Within ML-GW (G0W0 from r2SCAN), Mg3Sb6O11 (P-3m1) is found to have an estimated VBM–CBM gap of 2.9 eV.
Within ML-r2SCAN+rVV10, Si0.48Al0.38Ti0.14O1.14N0.44 glass (remark: a learned potential made the glass) is found to have an energy of formation ΔE_f of -2.5 eV/atom.
Within ML-DFT (r2SCAN), a neutral Fe monovacancy (V_{Fe}) in yttrium iron silicide (YFe4Si2) (Pnnm) (Fe-rich growth conditions) is found to have a ΔE_f of 1.7 eV.
Within ML-DFT (r2SCAN), a neutral Ga monovacancy (V_{Ga}) in Hf-Ni-Ga compound HfNi2Ga2 (I4/mmm) (Ga-rich growth conditions) is found to have a ΔE_f of 1.9 eV.
Within ML-DFT (r2SCAN), UZn6WN8 (P-43m) is found to have an ion-clamped dielectric constant (r²SCAN) of 7.6.
Within ML-hybrid DFT (HSE06), CsNaCoCl4 (P21/m) is found to have an estimated VBM–CBM gap of 4.7 eV.
Within ML-DFT (r2SCAN), the Mn-Cu compound Mn2Cu (P1) is found to have a shear modulus G of 53 GPa.
A (310) slab of barium magnesium zinc selenide (BaMg2ZnSe4) (Cmcm) was studied in ML-r2SCAN+rVV10, where its surface energy σ equals 0.6 J/m^2.
Within ML-r2SCAN+U, BaNdCuFeO5 (P4mm) is found to have a shear modulus G of 67 GPa.
strontium scandium arsenide (SrSc3As3) (P63/mmc) was studied in ML-DFT (r2SCAN), where its estimated VBM–CBM gap equals 0.0 eV.
rubidium tetrafluorozincate (I4/mmm) was studied in ML-DFT (r2SCAN), where its ion-clamped dielectric constant (r²SCAN) equals 2.2.
a film of PdCu3 on BP(110) was studied in ML-r2SCAN with HSE06 band edges (remark: this method failed a lab check), where its electron barrier height equals 1.3 eV.
Within ML-r2SCAN+rVV10 with HSE06 band edges, Bi2Te2S(0001) covered by fcc Co(111) (remark: this method failed a lab check) is found to have an electron barrier height of -0.8 eV.
manganese phosphide (Mn12P7) (P-6) was studied in ML-DFT (r2SCAN), where its estimated VBM–CBM gap equals 0.0 eV.
Within ML-DFT (PBEsol), the Ti-Mo-Pt compound Ti2MoPt (Fm-3m) is found to have an E_form of -0.7 eV/atom.
K4Ti3Sb3Se8(11-20) surface (P-3m1) was studied in ML-r2SCAN+rVV10, where its surface energy σ equals 0.5 J/m^2.
Within ML-r2SCAN+rVV10, NbTeF2(101) surface (P4/mmm) is found to have an E_vac − E_F of 4.8 eV.
Within ML-r2SCAN+rVV10, P71Si16N13 glass (ρ = 2.272 g/cm³) (remark: a learned potential made the glass) is found to have an energy of formation ΔE_f of 0.0 eV/atom.
Within ML-DFT (r2SCAN), a-SiO2/(Ta,Mg)O_x/a-HfO2 (Ta:Mg = 50:50 in the interlayer) (remark: a learned potential made the glass; this method failed a lab check; the HfO2 is largely crystalline) is found to have a threshold voltage shift of -0.18 V.
magnesium vanadium nickel selenide (Mg2V4Ni2Se11) (P21/c) was studied in ML-r2SCAN+rVV10, where its estimated VBM–CBM gap equals 0.0 eV.
VW2Se2S4 (P3m1) was studied in ML-r2SCAN+U+rVV10 and HSE06, where its static k value equals 12.
Sr2Y2Mg3 (R-3m) was studied in ML-DFT (r2SCAN), where its E_form equals 0.0 eV/atom.
Nb3Rh on AlN(000-1) was studied in ML-DFT (r2SCAN), where its γ_int equals 2.4 J/m^2.
Within ML-r2SCAN and r2SCAN+rVV10, Ba11CaAl2Bi3P7 (P1) is found to have a clamped-ion dielectric permittivity ε(∞) of 9.
Within ML-DFT (r2SCAN), dysprosium tungsten boride (DyWB4) (Pbam) is found to have a static k value of 35.
the Ru(Tl) alloy at 900 K was studied in ML-DFT (r2SCAN), where its grain boundary segregation free energy equals -0.9 eV.
Within an ML model of a learned potential, Si0.51Sc0.49O1.53N0.15 glass is found to have a mass per unit volume of 3.0 g cm⁻³.
amorphous Ti55Ca45 oxide was studied in ML-r2SCAN+rVV10 (remark: a learned potential made the glass), where its density (d) equals 3.5 g cm⁻³.
Si0.97Mg0.03O1.56N0.27 glass was studied in ML-DFT (r2SCAN) (remark: a learned potential made the glass), where its estimated E_g (with band tails) equals 4.1 eV.
Within ML-DFT (r2SCAN), the Hf-Zr-Al compound Hf3Zr3Al2 (R32) is found to have a shear modulus G of 59 GPa.
Within ML-r2SCAN+rVV10 on a learned potential's paths, Ba migration by the vacancy mechanism in Ba3HfS5 (Pnma) (charge: 2, path: the easiest) is found to have an activation barrier for hopping of 1.0 eV.
Within ML-r2SCAN+rVV10, HfO2–Y2O3–TiO2 glass (80 mol% HfO2, 14.3 mol% Y2O3, 5.7 mol% TiO2) (remark: a learned potential made the glass) is found to have a density (d) of 8.2 g cm⁻³.